# Values estimated by a neural network for known or invented materials (not first-principles results)

RuSbTa in F-43m, H interstitial (H_i) / ML-r2SCAN with HSE06 band edges (remark: further charges may be stable) / donor level (+/0) above E_v 1.3 eV
NaO2Sc in R-3m, substitutional Nd impurity at the Na site (Nd_Na) / ML-HSE (remark: further charges may be stable; 4f levels left out) / donor level (+/0) above E_v 5.4 eV
CuInLa2S5 in Cmc21, substitutional F impurity at the S site (F_S) / ML-DD-RSH-CAM (remark: further charges may be stable) / donor level (+/0) above E_v 1.7 eV
InN6Ta3 in P-31m, substitutional vanadium impurity at the Ta site / ML-r2SCAN with HSE06 band edges (remark: further charges may be stable) / donor level (+/0) above E_v 0.4 eV
C5H8N4O3 in P21, C-on-H antisite defect (C_H) / ML-r2SCAN with HSE06 band edges (remark: further charges may be stable) / donor level (+/0) above E_v 2.1 eV
ordered BaCdTe0.5Se1.5 in C2, substitutional Ni impurity at the Ba site (Ni_Ba) / ML-r2SCAN+rVV10 with HSE06 band edges (remark: further charges may be stable) / donor level (+/0) above E_v 0.2 eV
Mg2P2Se6 in R-3, F on Se's site / ML-r2SCAN+rVV10 with HSE06 band edges (remark: further charges may be stable) / donor level (+/0) above E_v 0.6 eV
RbOH·H2O in Cmc21, Sr on Rb's site / ML-HSE (remark: further charges may be stable) / donor level (+/0) above E_v 6.2 eV
PdSi3O8 in Immm, interstitial Pd / ML-r2SCAN with HSE06 band edges (remark: further charges may be stable) / donor level (+/0) above E_v 2.2 eV
As3BCa3 in P4/mmm, native Ca interstitial (Ca_i) / ML-r2SCAN with HSE06 band edges (remark: further charges may be stable) / donor level (+/0) above E_v 0.6 eV
WO3 in Pna21, F on O's site / ML-DD-RSH-CAM (remark: further charges may be stable) / donor level (+/0) above E_v 3.7 eV
As2S2Se in P21/c, substitutional F impurity at the Se site (F_Se) / ML-HSE (remark: further charges may be stable) / donor level (+/0) above E_v 1.1 eV
ordered Ga0.75Al0.25P in P-43m, P-on-Al antisite defect (P_Al) / ML-HSE (remark: further charges may be stable) / donor level (+/0) above E_v 1.5 eV
CaSe4Zn3 in P-43m, Se-on-Ca antisite defect (Se_Ca) / ML-DD-RSH-CAM (remark: further charges may be stable) / donor level (+/0) above E_v 1.1 eV
SbAsSe2S in P21/c, S vacancy / ML-r2SCAN with HSE06 band edges (remark: further charges may be stable) / donor level (+/0) above E_v 0.6 eV
calcium thiogallate (CaGa2S4) in Fddd, substitutional Nd impurity at the Ca site (Nd_Ca) / ML-r2SCAN with HSE06 band edges (remark: further charges may be stable; 4f levels left out) / donor level (+/0) above E_v 3.4 eV
Ba2Ca3MgO6 in P-3m1, vacant O site (Va_O) / ML-DD-RSH-CAM (remark: further charges may be stable) / donor level (+/0) above E_v 4.7 eV
Ag2BeO3SeSn in Cm, substitutional Sb impurity at the Sn site (Sb_Sn) / ML-r2SCAN+rVV10 with HSE06 band edges (remark: further charges may be stable) / donor level (+/0) above E_v 0.9 eV
AgScGe2O6 in C2/c, Ge vacancy / ML-HSE (remark: further charges may be stable) / donor level (+/0) above E_v 0.5 eV
ordered Ca1.5Sr0.5MgWO6 in R3m, substitutional F impurity at the O site (F_O) / ML-DD-RSH-CAM (remark: further charges may be stable) / donor level (+/0) above E_v 4.7 eV
O5Sc2Ti in Pnma, substitutional Mn impurity at the Sc site (Mn_Sc) / ML-HSE (remark: further charges may be stable) / donor level (+/0) above E_v 1.5 eV
MgSe4Y2 spinel, native Y interstitial (Y_i) / ML-r2SCAN+rVV10 with HSE06 band edges (remark: further charges may be stable) / donor level (+/0) above E_v 2.1 eV
GeO4Pd in C2/m, substitutional Cr impurity at the Pd site (Cr_Pd) / ML-r2SCAN+rVV10 with HSE06 band edges (remark: further charges may be stable) / donor level (+/0) above E_v 0.7 eV
B3NO9Si3 in R32, native O interstitial (O_i) / ML-r2SCAN with HSE06 band edges (remark: further charges may be stable) / donor level (+/0) above E_v 0.8 eV
Bi2Te2S in R-3m, Cl on S's site / ML-r2SCAN+rVV10 with HSE06 band edges (remark: further charges may be stable) / donor level (+/0) above E_v 0.7 eV
y-yttrium pyrosilicate, substitutional N impurity at the O site (N_O) / ML-HSE (remark: further charges may be stable) / donor level (+/0) above E_v 1.2 eV
BiGaSeO6 in P312, Ga vacancy / ML-HSE (remark: further charges may be stable) / donor level (+/0) above E_v 0.2 eV
magnesium aluminate (MgAl2O4) in Fd-3m, substitutional F impurity at the O site (F_O) / ML-r2SCAN with HSE06 band edges (remark: further charges may be stable) / donor level (+/0) above E_v 6.7 eV
MnP7Zn in P1, vacant P site (Va_P) / ML-DD-RSH-CAM (remark: further charges may be stable) / donor level (+/0) above E_v 0.5 eV
Be3N2 in Ia-3, N vacancy / ML-DD-RSH-CAM (remark: further charges may be stable) / donor level (+/0) above E_v 4.5 eV
Au2BaO8Sr4 in I4/mmm, substitutional N impurity at the O site (N_O) / ML-r2SCAN with HSE06 band edges (remark: further charges may be stable) / donor level (+/0) above E_v 1.2 eV
rubidium metatitanate (Rb2TiO3) in Cmcm, substitutional F impurity at the O site (F_O) / ML-r2SCAN with HSE06 band edges (remark: further charges may be stable) / donor level (+/0) above E_v 4.2 eV